ML-r2SCAN shifted to the HSE06 gap gives RbUVO6 (P21/c) a maximum theoretical PV efficiency for a 0.5-micrometer-thick absorber (direct absorption only) of 0 %.
ML-r2SCAN+rVV10 shifted to the HSE06 gap gives BaCaAg2P2 (P-3m1) a maximum theoretical PV efficiency for a 0.5-micrometer-thick absorber (direct absorption only) of 14 %.
ML-r2SCAN shifted to the HSE06 gap predicts that triclinic NaLiSc₄Ag₂S₈ (P1̄) has a maximum theoretical PV efficiency for a 0.5-micrometer-thick absorber (direct absorption only) of 6 %.
ML-r2SCAN+U shifted to the HSE06 gap predicts that SbBO(PO4) (P-1) has a maximum theoretical PV efficiency for a 0.5-micrometer-thick absorber (direct absorption only) of 0 %.
ML-r2SCAN+rVV10 shifted to the HSE06 gap gives monoclinic KLiSnS₂ (C2/m) a maximum theoretical PV efficiency for a 0.5-micrometer-thick absorber (direct absorption only) of 11 %.
ML-r2SCAN shifted to the HSE06 gap predicts that monoclinic Na₃HfF₇ (Cm) has a maximum theoretical PV efficiency for a 0.5-micrometer-thick absorber (direct absorption only) of 0 %.
ML-r2SCAN shifted to the HSE06 gap predicts that monoclinic PbAs₂ZrO₈ (P2₁/c) has a maximum theoretical PV efficiency for a 0.5-micrometer-thick absorber (direct absorption only) of 0 %.
ML-r2SCAN+U shifted to the HSE06 gap gives tetragonal CsRb₇Mg₄C₈O₂₄ (I4̄c2) a maximum theoretical PV efficiency for a 0.5-micrometer-thick absorber (direct absorption only) of 0 %.
ML-r2SCAN shifted to the HSE06 gap predicts that orthorhombic KFeN (Pnma) has a maximum theoretical PV efficiency for a 0.5-micrometer-thick absorber (direct absorption only) of 16 %.
ML-r2SCAN+rVV10 shifted to the HSE06 gap predicts that monoclinic LiSiS₃ (P2₁/m) has a maximum theoretical PV efficiency for a 0.5-micrometer-thick absorber (direct absorption only) of 2 %.
ML-r2SCAN+rVV10 shifted to the HSE06 gap predicts that tetragonal RbNaCa₂As₂ (P4mm) has a maximum theoretical PV efficiency for a 0.5-micrometer-thick absorber (direct absorption only) of 16 %.
ML-r2SCAN+rVV10 shifted to the HSE06 gap gives triclinic SrErHg₃P₃I₃F₂₃ (P1) a maximum theoretical PV efficiency for a 0.5-micrometer-thick absorber (direct absorption only) of 2 %.
ML-r2SCAN shifted to the HSE06 gap gives Pb3Cd3WO6(PO4)2 (P321) a maximum theoretical PV efficiency for a 0.5-micrometer-thick absorber (direct absorption only) of 0 %.
ML-r2SCAN+U shifted to the HSE06 gap gives SrCo7Mn6Cr2O23 (P1) a maximum theoretical PV efficiency for a 0.5-micrometer-thick absorber (direct absorption only) of 19 %.
ML-r2SCAN+rVV10 shifted to the HSE06 gap predicts that triclinic C₁₉H₁₃Sb₃ (P1̄) has a maximum theoretical PV efficiency for a 0.5-micrometer-thick absorber (direct absorption only) of 6 %.
ML-r2SCAN+U shifted to the HSE06 gap gives K3NiNp2O9 (P3m1) a maximum theoretical PV efficiency for a 0.5-micrometer-thick absorber (direct absorption only) of 3 %.
ML-r2SCAN+U shifted to the HSE06 gap predicts that monoclinic MgInSrO₄ (C2/m) has a maximum theoretical PV efficiency for a 0.5-micrometer-thick absorber (direct absorption only) of 6 %.
ML-r2SCAN+U shifted to the HSE06 gap predicts that Ni8GaB15O32 (Pnma) has a maximum theoretical PV efficiency for a 0.5-micrometer-thick absorber (direct absorption only) of 0 %.
ML-r2SCAN shifted to the HSE06 gap gives triclinic Ba₈Ca₃Hf₂N₁₀ (P1̄) a maximum theoretical PV efficiency for a 0.5-micrometer-thick absorber (direct absorption only) of 14 %.
ML-r2SCAN+rVV10 shifted to the HSE06 gap predicts that monoclinic Ge₂CuCl₆ (P2₁/c) has a maximum theoretical PV efficiency for a 0.5-micrometer-thick absorber (direct absorption only) of 12 %.
ML-r2SCAN+rVV10 shifted to the HSE06 gap gives triclinic C₁₆H₁₂ClFO₂Se (P1̄) a maximum theoretical PV efficiency for a 0.5-micrometer-thick absorber (direct absorption only) of 0 %.
ML-r2SCAN+U shifted to the HSE06 gap predicts that orthorhombic BaMnSiO₄ (Cmcm) has a maximum theoretical PV efficiency for a 0.5-micrometer-thick absorber (direct absorption only) of 0 %.
ML-r2SCAN shifted to the HSE06 gap predicts that monoclinic Sc₂ZnS₄ (P2₁/m) has a maximum theoretical PV efficiency for a 0.5-micrometer-thick absorber (direct absorption only) of 6 %.
ML-r2SCAN+U shifted to the HSE06 gap gives triclinic BaBeTa₂O₈ (P1̄) a maximum theoretical PV efficiency for a 0.5-micrometer-thick absorber (direct absorption only) of 0 %.
ML-r2SCAN shifted to the HSE06 gap predicts that monoclinic Rb₃Ba₂AmO₆ (C2/m) has a maximum theoretical PV efficiency for a 0.5-micrometer-thick absorber (direct absorption only) of 4 %.
ML-r2SCAN+rVV10 shifted to the HSE06 gap predicts that orthorhombic VOH₃ (Pca2₁) has a maximum theoretical PV efficiency for a 0.5-micrometer-thick absorber (direct absorption only) of 12 %.
ML-r2SCAN+rVV10 shifted to the HSE06 gap predicts that monoclinic CsKSiSeS₂ (C2/m) has a maximum theoretical PV efficiency for a 0.5-micrometer-thick absorber (direct absorption only) of 0 %.
ML-r2SCAN shifted to the HSE06 gap gives orthorhombic TlY₂S₄ (Imm2) a maximum theoretical PV efficiency for a 0.5-micrometer-thick absorber (direct absorption only) of 18 %.
ML-r2SCAN+rVV10 shifted to the HSE06 gap gives orthorhombic CsPrHgS₃ (Cmcm) a maximum theoretical PV efficiency for a 0.5-micrometer-thick absorber (direct absorption only) of 5 %.
ML-r2SCAN shifted to the HSE06 gap predicts that monoclinic Na₃Sr₂RuO₆ (C2/m) has a maximum theoretical PV efficiency for a 0.5-micrometer-thick absorber (direct absorption only) of 3 %.
ML-r2SCAN shifted to the HSE06 gap predicts that Sc2SO6 (P321) has a maximum theoretical PV efficiency for a 0.5-micrometer-thick absorber (direct absorption only) of 0 %.
ML-r2SCAN shifted to the HSE06 gap gives tetragonal KHF₂ (I4/mcm) a maximum theoretical PV efficiency for a 0.5-micrometer-thick absorber (direct absorption only) of 0 %.